* melt-quenched amorphous Ga0.21Ge0.45Se0.03S0.31: an ML model of a learned potential density 4.15 g/cm³
* amorphous Si66Al30Y4 oxynitride with 20% N: an ML model of a learned potential density 2.69 g/cm³
* melt-quenched amorphous Si0.04Sb0.13Te0.47S0.36: an ML model of a learned potential density 4.66 g/cm³
* amorphous Ta53Al47 oxynitride with 30% N: an ML model of a learned potential density 6.01 g/cm³
* amorphous Sb49Sr47Y4 oxide: an ML model of a learned potential density 4.50 g/cm³
* melt-quenched amorphous Ga0.21Al0.12Te0.67: an ML model of a learned potential density 5.05 g/cm³
* melt-quenched amorphous Si0.19As0.29Te0.09S0.43: an ML model of a learned potential density 2.81 g/cm³
* melt-quenched amorphous Ti0.48Y0.37Si0.1Ta0.05O1.84: an ML model of a learned potential density 4.74 g/cm³
* melt-quenched amorphous La0.73Si0.18In0.09O1.59: an ML model of a learned potential density 5.53 g/cm³
* melt-quenched amorphous Si0.69Al0.27Ti0.04O1.86: an ML model of a learned potential density 2.30 g/cm³
* amorphous Mg57Si33Ti10 oxide: an ML model of a learned potential density 2.86 g/cm³
* melt-quenched amorphous Sb0.41Te0.59: an ML model of a learned potential density 6.04 g/cm³
* amorphous Si48Ti41La11 oxide: an ML model of a learned potential density 3.39 g/cm³
* melt-quenched amorphous silicon lanthanum oxynitride (La/(Si+La) = 0.46, N/(N+O) = 0.12): an ML model of a learned potential density 4.52 g/cm³
* amorphous Si51La27Y22 oxynitride with 40% N: an ML model of a learned potential density 4.55 g/cm³
* melt-quenched amorphous Si0.71Al0.22Ti0.07O1.89: an ML model of a learned potential density 2.30 g/cm³